Machine-learning estimates, not calculations

crystal; case; method; remark; result
monoclinic zirconium(IV) oxide; chlorine at the oxygen position paired with hafnium at the zirconium position; ML-HSE; shallow levels aren't counted; (0/−) thermodynamic transition level above the valence band edge 5.03 eV
monoclinic hafnium(IV) oxide; niobium at the hafnium position paired with zirconium at the hafnium position; ML-predicted HSE; -; Eb (> 0 is attractive) for Nb_Hf[−] + Zr_Hf[0] -> (Nb_Hf–Zr_Hf)[−] 0.02 eV
4H-carborundum; scandium at the carbon position paired with an oxygen interstitial defect; estimated HSE; -; Eb (> 0 is attractive) for neutral pair from neutral constituents 1.56 eV
alpha-aluminum(III) oxide; yttrium at the aluminum position paired with a fluorine interstitial defect; surrogate HSE; -; Eb (> 0 is attractive) for Y_Al[+] + F_i[+] -> (Y_Al–F_i)[2+] 0.35 eV